Estimates for ideal, clean interfaces

At the ML-predicted r2SCAN+rVV10 level, orthorhombic RuB2(100) covered by body-centered cubic Mo(111) shows a work of separation per unit area of 4.6 J m⁻². According to ML-predicted r2SCAN+rVV10, orthorhombic LaYO3(100) covered by cubic ZnGa2O4(110) has a work of separation per unit area of 2.5 J m⁻². According to ML-predicted r2SCAN+rVV10, trigonal Sb2Te(0001) covered by trigonal NiTe2(0001) has a work of separation per unit area of 0.4 J m⁻². According to ML-predicted r2SCAN+rVV10, P-3m1 PdTe2(0001) on R-3m Ca2Pt3O8(0001) (remark: this method failed a lab check: work of separation) has a work of separation per unit area of 0.5 J m⁻². At the ML-predicted r2SCAN+rVV10 level, P63/mmc Mg(0001) on P-31m SrSb2O6(10-12) (remark: this method failed a lab check: work of separation) shows a work of separation per unit area of 2.2 J m⁻². According to ML-predicted r2SCAN+rVV10, rhombohedral La4Ti3O12(10-14) covered by tetragonal CaHCl(001) has a work of separation per unit area of 0.6 J m⁻². According to ML-predicted r2SCAN+rVV10, Fm-3m PtIn2(110) on P63/mmc Ho(10-11) has a work of separation per unit area of 2.7 J m⁻². At the ML-predicted r2SCAN+rVV10 level, cubic HfRu(100) covered by orthorhombic IrGe(101) shows a work of separation per unit area of 4.7 J m⁻². According to ML-predicted r2SCAN+rVV10, γ-KNO3(11-20) covered by rhombohedral MoS2(0001) has a work of separation per unit area of 0.2 J m⁻². At the ML-predicted r2SCAN+rVV10 level, cubic KBr(100) covered by orthorhombic GeSe(100) shows a work of separation per unit area of 0.3 J m⁻². At the ML-predicted r2SCAN+rVV10 level, cubic Li2Te(110) covered by half-Heusler YPtSb(110) shows a work of separation per unit area of 1 J m⁻². According to ML-predicted r2SCAN+rVV10, cubic HfN(100) covered by hcp Er(0001) has a work of separation per unit area of 2.5 J m⁻². According to ML-predicted r2SCAN+rVV10, cubic RbBr(100) covered by hexagonal close-packed Lu(10-10) (remark: this method failed a lab check: work of separation) has a work of separation per unit area of 0.5 J m⁻². According to ML-predicted r2SCAN+rVV10, rhombohedral Ge4As2Te7(0001) covered by face-centered cubic Pt(111) (remark: this method failed a lab check: work of separation) has a work of separation per unit area of 1.7 J m⁻². At the ML-predicted r2SCAN+rVV10 level, Fd-3m Bi2Ru2O7(110) on R-3m RbHoO2(10-14) (remark: this method failed a lab check: work of separation) shows a work of separation per unit area of 1.4 J m⁻². At the ML-predicted r2SCAN+rVV10 level, hexagonal Pm(0001) covered by trigonal TiTe2(0001) shows a work of separation per unit area of 2.2 J m⁻².